Estimates from a network trained on simulations for materials that may not exist.

Hf6V in I4/mcm | ML-DFT-r2SCAN | plasma frequency: 2.1 eV